{"compound": "a-Ba–B–Si–O–N (25.4 at.% Ba, 14.1 at.% B, 5.9 at.% Si, 46.9 at.% O and 7.6 at.% N)", "method": "ML-r2SCAN+rVV10", "remark": "a learned potential made the glass", "modulus of elasticity [GPa]": 43}
{"compound": "a-SbTeSe (atomic ratio Sb:Te:Se = 48:36:16)", "method": "ML-r2SCAN+rVV10", "remark": "a learned potential made the glass", "modulus of elasticity [GPa]": 22}
{"compound": "amorphous Si31S29Te40", "method": "ML-r2SCAN+rVV10", "remark": "a learned potential made the glass", "modulus of elasticity [GPa]": 14}
{"compound": "a-GeTeS (atomic ratio Ge:Te:S = 42:22:36)", "method": "ML-r2SCAN+rVV10", "remark": "a learned potential made the glass", "modulus of elasticity [GPa]": 25}
{"compound": "a-GeAsSe (atomic ratio Ge:As:Se = 21:59:20)", "method": "ML-r2SCAN+rVV10", "remark": "a learned potential made the glass", "modulus of elasticity [GPa]": 30}
{"compound": "a-ZrTaN (atomic ratio Zr:Ta:N = 40:5:55)", "method": "ML-r²SCAN", "remark": "a learned potential made the glass; the modulus is about 15% above a fully relaxed glass's", "modulus of elasticity [GPa]": 177}
{"compound": "amorphous FeCoHf alloy (atomic ratio Fe:Co:Hf = 80:12:8)", "method": "ML-r²SCAN", "remark": "a learned potential made the glass; the modulus is about 15% above a fully relaxed glass's", "modulus of elasticity [GPa]": 145}
{"compound": "a-Te25.5Nb4.6Al3O66.9", "method": "ML-r2SCAN+rVV10", "remark": "a learned potential made the glass", "modulus of elasticity [GPa]": 51}